Estimated by a model fitted to DFT

At the ML-estimated HSE06 level, S atom at an interstitial site, q = +2 in SiO2 (α-quartz) shows a diffusion barrier of 0.98 eV.
At the surrogate r2SCAN level, interstitial Ru diffusion in CdTe (F-43m) (zinc-blende, charge +4) shows a kinetic barrier to long-range diffusion of 1.24 eV.
According to estimated r2SCAN, Au on interstitial sites [+3] in LiTaO3 (rhombohedral) has a migration energy of 2.04 eV.
According to estimated HSE06, B_i, q = 0 in C (Fd-3m) (diamond-cubic) has a kinetic barrier to long-range diffusion of 1.2 eV.
According to ML-estimated HSE06, the Mg interstitial in charge state +2 in SiC (F-43m) (3C) has an activation energy for migration of 2.56 eV.
At the surrogate r2SCAN level, the interstitial C atom in charge state +4 in AlN (wurtzite) shows an activation energy for migration of 1.81 eV.
According to surrogate r2SCAN, the 0 state of Ru atom at an interstitial site in BN (zinc-blende) has a migration energy of 1.4 eV.
At the estimated r2SCAN level, Mo atom at an interstitial site in charge state +1 in zinc-blende BAs shows a migration barrier of 1.75 eV.
At the estimated r2SCAN level, Pd_i, q = 0 in Y3Al5O12 (garnet) shows an activation energy for migration of 0.53 eV.
According to ML-r2SCAN, interstitially diffusing Br, q = -1 in litharge-type SnO has a long-range migration barrier of 0.22 eV.
According to ML-HSE06, diffusing Ge interstitials in the 0 charge state in BeO (P63mc) (wurtzite) has a migration enthalpy of 0.85 eV.
At the ML-predicted r2SCAN level, interstitial Sc diffusion in ZnS (F-43m) (zinc-blende, charge +1) shows a long-range migration barrier of 1.2 eV.
According to ML-r2SCAN, B(i) carrying total charge -1 in wurtzite ZnO has a long-range migration barrier of 1.3 eV.
According to ML-predicted r2SCAN, vacancy-assisted Au on Ti sites (with V_Ti) in TiC (rock-salt) has a migration barrier of 5.27 eV.
According to ML-HSE06, the -1 state of I atom at an interstitial site in germanium has a migration energy of 1.31 eV.
According to ML-estimated r2SCAN, migration of interstitial Sn in LaAlO3 (R-3c) (rhombohedral, charge 0) has a migration energy of 1 eV.
According to surrogate r2SCAN, Cr on interstitial sites in the +3 charge state in rhombohedral YOF has a hopping barrier for long-range diffusion of 2.09 eV.
At the ML-r2SCAN level, Pd interstitial [+2] in β-Ga2O3 shows a long-range migration barrier of 0.92 eV.
At the ML-estimated r2SCAN level, interstitially diffusing B [+3] in AlAs (F-43m) (zinc-blende) shows a kinetic barrier to long-range diffusion of 1.05 eV.
At the ML-predicted HSE06 level, interstitial S in charge state 0 in WSe2 (P63/mmc) (bulk 2H) shows a rate-limiting migration barrier of 1.07 eV.
At the surrogate HSE06 level, Se in interstitial configuration [+6] in In2O3 (bixbyite) shows a migration barrier of 1.95 eV.
According to ML-predicted r2SCAN, the interstitial Pd atom with charge 0 in GaAs (F-43m) (zinc-blende) has a kinetic barrier to long-range diffusion of 0.29 eV.
According to ML-r2SCAN, interstitial Mo in the +1 charge state in ZnSe (F-43m) (zinc-blende) has a migration barrier of 0.88 eV.
According to estimated r2SCAN, the +3 state of vacancy-assisted Br on O sites (with V_O) in MgO (Fm-3m) (rock-salt) has a migration energy of 2.44 eV.